Estimated by a model fitted to DFT

Task: estimate the surrogate DFT-HSE06 result for a Ti–vacancy defect pair (TiLa–VLa) in hexagonal La2O3.
Answer: binding energy (positive if they attract) (between neutral defects) 3.51 eV

Task: estimate the ML-DFT-HSE06 result for Ca_{i} migration in 3C-SiC (q=+2).
Answer: migration barrier 2.29 eV